All results below come from a machine-learned surrogate that estimates what the named method would give; none is a calculation or measurement. Some random noise has been added.

The ML-r²SCAN value of the energy of segregation (dopant at the optimal interface site minus dopant in the semiconductor) for an interstitial F atom at the interface that Ge (110) forms with V₃Ge (remark: an idealized interface) is -1.6 eV.
According to ML-r²SCAN, the interfacial dopant segregation energy for N at a site normally held by Si at the junction of Sc₂Pt (relaxed from COD 2106085) and Si (001) (remark: an idealized interface) equals -3.0 eV.
For reference, the ML-r²SCAN segregation energy (minimum dopant energy over interface sites minus its energy within the semiconductor) for one Sc atom in an interstitial position sitting between the Ni₃Si film and the SiGe (001) surface (remark: an idealized interface) is about -2.98 eV.
The table lists the ML-r²SCAN minimum segregation energy (interface minus semiconductor interior, at the most favourable site) for Be substituting for Si at the plane of contact between Pt₃Si and SiGe (110) (remark: an idealized interface) as -0.92 eV.
Checked the ML-r²SCAN dopant segregation energy (best interface site relative to the semiconductor interior, negative if the interface is preferred) for the P-on-Si substitution at the buried interface of NbSi₂-covered SiGe (001) (remark: an idealized interface) and got -0.8 eV.
The minimum segregation energy (interface minus semiconductor interior, at the most favourable site) for the Ti_i defect at the interface between Ir₂Si and Ge (110) (remark: an idealized interface), according to ML-r²SCAN, is about -3.28 eV.
Q: What is the ML-r²SCAN best-site segregation energy (interface minus semiconductor interior) for Ga on the Si sublattice at the boundary between Si (001) and a film of V₃Ge (remark: an idealized interface)? A: -0.8 eV.
According to ML-r²SCAN, the segregation energy per atom (most stable interface position minus a position inside the semiconductor) for the Ru_i defect located at the Si (001)/La₅Si₃ (relaxed from COD 1531377) boundary (remark: an idealized interface) equals -2.0 eV.
For an extra O atom between lattice sites located at the SiGe (001)/a-Al₀.₆Hf₀.₄O₁.₇ boundary (remark: an idealized interface; a learned potential made the glass), the ML-r²SCAN interface segregation energy (referenced to the dopant inside the semiconductor, negative if the best interface site attracts it) is -0.01 eV.
Checked the ML-r²SCAN dopant segregation energy (positive if the dopant prefers the semiconductor interior to every interface site) for VSi₂ (CrSi2 type) on Ge (111) with an extra B atom between lattice sites at the interface (remark: an idealized interface) and got about -3.9 eV.
Result for Nb at an interstitial site placed at the PdSn₃-on-Si (110) interface (remark: an idealized interface), ML-r²SCAN level, segregation energy per atom (most stable interface position minus a position inside the semiconductor): about -1.6 eV.
